formula, symmetry, method, electron effective mass [m_e]
Li5ClF4, C2/m, ML-r²SCAN+rVV10, 0.69
C5H6FN3O3, P21/m, ML-r²SCAN+rVV10, 5.1
Pr3UO6F3, P63/m, ML-r²SCAN, 9.1
Lu2Zn4HfO4S5, C222, ML-r²SCAN, 0.51
Mg3V2ZnH2O10, P-1, ML-r²SCAN, 11.7
LiAlMo4O8, Pmc21, ML-r²SCAN, 4.0
AlMoSbO6, P42nm, ML-r²SCAN+U, 9.1
Bi2ZrTiO7, P1, ML-r²SCAN, 1.13
InSbAt2C6Cl6, R3c, ML-r²SCAN+rVV10, 1.04
RbYTe2O8, P4/nnc, ML-r²SCAN, 0.52
Cs2K2Li2AcScBr12, P-1, ML-r²SCAN+rVV10, 16.9
K5Nb2S4Cl9, Immm, ML-r²SCAN+rVV10, 4.8
KTaWSi4N8, Pmm2, ML-r²SCAN, 0.95
ScMoF6, Fm-3m, ML-r²SCAN+U, 1.91
BaMg2Hf2O7, I4/mmm, ML-r²SCAN, 0.68
CsMnScCl6, P312, ML-r²SCAN+U+rVV10, 15.4